monoclinic C10H8Br2CdI2Al2 in P21/c, monoclinic was studied in ML-r2SCAN+rVV10, where its compression modulus equals 13.0 GPa.

monoclinic Ti2Te in C2/m, monoclinic was studied in ML-r2SCAN meta-GGA, where its compression modulus equals 74 GPa.

Within ML-r2SCAN meta-GGA, tetragonal ZrTi2Rh3 in P4/mmm, tetragonal is found to have a compression modulus of 189 GPa.

tetragonal Mg2Ta9Mn36N28 in P4/mmm, tetragonal was studied in ML-r2SCAN meta-GGA, where its compression modulus equals 168 GPa.

Mg3InSn3Rh in P21/c was studied in ML-r2SCAN meta-GGA, where its compression modulus equals 59 GPa.

Within ML-r2SCAN+rVV10, tetragonal CaLa2Te4 in I-42d, tetragonal is found to have a compression modulus of 48.6 GPa.

Within ML-r2SCAN+rVV10, HfTeS in P3m1 is found to have a compression modulus of 31.6 GPa.

Within ML-r2SCAN+U, CdZnFe2O4 in P3 is found to have a compression modulus of 124 GPa.

Within ML-r2SCAN meta-GGA, tetragonal La4EuAgSbPd4 in P4/mmm, tetragonal is found to have a compression modulus of 67 GPa.

Within ML-r2SCAN+rVV10, triclinic La2GaSc3N6 in P1, triclinic is found to have a compression modulus of 145 GPa.

CrSbO3 in R-3c was studied in ML-r2SCAN+U, where its compression modulus equals 164 GPa.

tetragonal Rh6PuTe2 in I4mm, tetragonal was studied in ML-r2SCAN meta-GGA, where its compression modulus equals 153 GPa.